Estimated by a model fitted to DFT

Calculations on Zr (10-10)/TiAl<sub>3</sub> (001) with estimated r²SCAN+rVV10 yield a work of separation of 3.74 J/m2.

Calculations on Li₂ZrF₆(101̄0)/LiCoO₂(0001) with estimated r²SCAN+rVV10 yield a work of separation of 0.76 J/m2.

With estimated r²SCAN+rVV10, we obtain for Pm-3m HoMg(100) on P-6m2 MoC(11-20) a work of separation of 3.53 J/m2.

With estimated r²SCAN+rVV10, we obtain for R-3m Pt3Te4(0001) on P-3m1 SrZn2P2(0001) (remark: this method failed a lab check: work of separation) a work of separation of 0.8 J/m2.